Estimates from a network trained on simulations for possibly hypothetical materials

Formula & Space group & Case & Theory & Remark & Result \\
\hline
amorphous Al56Zr35Sr9 oxide & - & - & ML-DFT (r2SCAN) & a learned potential made the glass & DC dielectric constant 13.8 \\
C16H10AuN6KS6 & P21/c & - & ML-hybrid DFT (HSE06) & - & predicted E_g 1.59 eV \\
RbZn2(BO3)Cl2 & R32 & at 300 K & ML-DFT (r2SCAN) & - & isotopically pure lattice thermal conductivity 1.02 W/(m K) \\
Al(111)/ML HfSe2 junction & - & - & ML-r2SCAN+rVV10 & - & W_ad (unrelaxed) 0.49 J m-2 \\
Ca2Sn(100)/Ca4P2O(001) interface & - & - & ML-r2SCAN+rVV10 with HSE06 band edges & - & valence band offset ΔE_v (positive if lower in Ca4P2O) 1.72 eV \\
Hf4 N3 O1 & Pm-3m & - & ML-DFT (r2SCAN) & - & resistivity ρ at 300 K 22.4 μΩ-cm \\
Ge3 O8 Zr1 & Immm & point defect Ge_i & ML-r2SCAN with HSE06 band edges & further charges may be stable & (1+/0) donor level above the valence band 3.72 eV \\
F5 Mg1 Mn1 & P21/c & - & ML-r2SCAN+U & - & m_h* 12.2 m_e \\
Mg1 O2 V1 & Fd-3m & (110) face & ML-RPBE & - & hydrogen adsorption energy calculated with the RPBE functional -0.49 eV \\
Pt on ZnO(10-10) & - & - & ML-r2SCAN with HSE06 band edges & this method failed a lab check & n-type Schottky barrier height 0.64 eV \\
NbNi3 contact to InAlAs2(110) & - & - & ML-DFT (r2SCAN) & - & interface energy 0.93 J m-2 \\
amorphous Al0.7Ga0.3O1.5 on Ge & - & - & ML-r2SCAN with hybrid band edges & a learned potential made the glass; this method failed a lab check & conduction band offset (CBO, Al0.7Ga0.3O1.5 relative to Ge) 1.76 eV \\
TiGe2 contact to AlN(000-1) & - & - & ML-DFT (r2SCAN) & - & interface energy 2.03 J m-2 \\
BiTeCl & P3m1 & - & ML-r2SCAN+rVV10 & - & effective mass of electrons 0.269 m_e \\
Ca1 Cd1 Hg1 La1 O4 & P2/m & point defect Na_Ca & an ML model of the study of a defect (r2SCAN, against HSE06's band edges, with one trapped carrier's self-interaction removed) & further charges may be stable & defect formation energy at mid-gap under the most favorable growth conditions 0.19 eV \\
glassy Ag13La65S22 & - & - & ML-r2SCAN with HSE06's shift & a learned potential made the glass; this method failed a lab check & predicted Tauc-plot optical bandgap 2.35 eV \\
Ni7PdSi8 & P-1 & neutral Pd vacancy, Pd-rich & ML-DFT (r2SCAN) & - & formation enthalpy 2.11 eV \\
Ta2ReSn & P42/n & (001) surface & ML-DFT (r2SCAN) & - & work function Φ 4.34 eV \\
CsK6TlHBr7F2 & Cm & - & ML-hybrid DFT (HSE06) & - & predicted E_g 4.01 eV \\
Ba1 Ge1 Rh1 Zn2 & Pnma & (001) face & ML-DFT (r2SCAN) & - & E_surf 0.78 J m-2 \\
amorphous In43Se42Te15 & - & - & ML-r2SCAN+rVV10 & a learned potential made the glass & ΔE_f -0.49 eV per atom \\
Cr(CO3)(O2) & P1 & - & ML-r2SCAN+U+rVV10 & - & m_h* 8.8 m_e \\
LiGa2Y3O8 & P4332 & (100) surface & ML-DFT (r2SCAN) & - & ionization potential 5.37 eV \\
Zr2Si(211)/Tm2O3(110) Schottky contact & - & - & ML-r2SCAN+rVV10 with HSE06 band edges & this method failed a lab check; 4f levels left out & n-type Schottky barrier height 1.41 eV \\